ML-r2SCAN+rVV10 shifted to the HSE06 gap predicts that C11H6FMnO4Te in P-1, #2 has a n(0) of 1.95. ML-r2SCAN+rVV10 shifted to the HSE06 gap gives MoSe3 in P2_1, #4 a n(0) of 3.38. ML-r2SCAN shifted to the HSE06 gap predicts that MgK2Cl4 in Pbam, #55 has a n(0) of 1.62. ML-r2SCAN+U shifted to the HSE06 gap gives Be2CoNbO6 in P21 a n(0) of 2.22. ML-r2SCAN+U shifted to the HSE06 gap gives MgCrClF5 in P1 a n(0) of 1.66. ML-r2SCAN shifted to the HSE06 gap gives OsCuF6 in C2/c, #15 a n(0) of 1.81. ML-r2SCAN shifted to the HSE06 gap predicts that PbCaPdF6 in P-31c has a n(0) of 1.64. ML-r2SCAN+rVV10 shifted to the HSE06 gap gives C7H10CrO5B in P-1 a n(0) of 1.73. ML-r2SCAN shifted to the HSE06 gap gives LaSbO4 in P21/c a n(0) of 1.94. ML-r2SCAN shifted to the HSE06 gap gives CaBiF6 in R-3, #148 a n(0) of 1.570. ML-r2SCAN shifted to the HSE06 gap gives Sr2Sn3O8 in C2/m a n(0) of 1.81. ML-r2SCAN shifted to the HSE06 gap gives ordered Na1.5Li1.5FeF6 in Ia-3d, #230 a n(0) of 1.433. ML-r2SCAN+rVV10 shifted to the HSE06 gap gives FrZrTe2 in C2/c a n(0) of 2.59. ML-r2SCAN+rVV10 shifted to the HSE06 gap predicts that Fr2HF in R-3m, #166 has a n(0) of 1.69. ML-r2SCAN+rVV10 shifted to the HSE06 gap predicts that C16H18O2 in I4/m, #87 has a n(0) of 1.75. ML-r2SCAN+rVV10 shifted to the HSE06 gap gives MgLiKTe2 in P3m1, #156 a n(0) of 2.19. ML-r2SCAN shifted to the HSE06 gap gives ordered BiPbI0.75Cl0.25O2 in P4/n, #85 a n(0) of 2.50. ML-r2SCAN+rVV10 shifted to the HSE06 gap gives Na2(OH3)8As3H3 in P-3m1 a n(0) of 1.61. ML-r2SCAN shifted to the HSE06 gap predicts that Sr3Ga2N4 in Pnna has a n(0) of 2.30. ML-r2SCAN shifted to the HSE06 gap gives SrIn2P4O14 in C2/c, #15 a n(0) of 1.63. ML-r2SCAN+rVV10 shifted to the HSE06 gap predicts that Tl4Hf3Y2Br24 in P1, #1 has a n(0) of 1.99. ML-r2SCAN shifted to the HSE06 gap gives KUPaO6 in Imma a n(0) of 1.90. ML-r2SCAN+rVV10 shifted to the HSE06 gap predicts that Ca4SbNTe in Cmcm has a n(0) of 2.65. ML-r2SCAN shifted to the HSE06 gap gives CoF3 in Pnma a n(0) of 1.69. ML-r2SCAN+rVV10 shifted to the HSE06 gap predicts that C11H11N3O7 in P-1, #2 has a n(0) of 1.75. ML-r2SCAN+U shifted to the HSE06 gap predicts that ordered Cs0.5Rb0.5BaMoF7 in P2_12_12_1, #19 has a n(0) of 1.572. ML-r2SCAN+rVV10 shifted to the HSE06 gap predicts that N3Li10PO2Cr in P-1, #2 has a n(0) of 2.35. ML-r2SCAN+U shifted to the HSE06 gap predicts that Ga2Mn3O8 in C2/m, #12 has a n(0) of 2.11. ML-r2SCAN shifted to the HSE06 gap+SOC predicts that Ga2GeO5 in R-3m, #166 has a n(0) of 1.79. ML-r2SCAN shifted to the HSE06 gap gives Li2CaSnF8 in I-4 a n(0) of 1.449. ML-r2SCAN shifted to the HSE06 gap gives CePtK2O6 in P1, #1 a n(0) of 2.78. ML-r2SCAN shifted to the HSE06 gap+SOC gives Rb2BaFeC6N6 in Fm-3m, #225 a n(0) of 1.65.